Machine-learning estimates, not calculations

[estimated HSE06] beta-Ga2O3 (space group C2/m), Mg on Ga's site next to interstitial N (remark: shallow levels aren't counted): trap level E_t − E_v (-/2-) = 3.33 eV
[ML-estimated HSE06] alpha-gallium mononitride, Fᵢ–Re_Ga (remark: shallow levels aren't counted): trap level E_t − E_v (2+/+) = 1.08 eV
[ML-estimated HSE06] wurtzite beryllium monoxide (space group P6₃mc), Zr_Be–Mo_Be (remark: shallow levels aren't counted): trap level E_t − E_v (4+/3+) = 2.7 eV
[ML-predicted HSE06] B1 magnesium monoxide, C_O–B_Mg (remark: shallow levels aren't counted): trap level E_t − E_v (3+/+) = 2.64 eV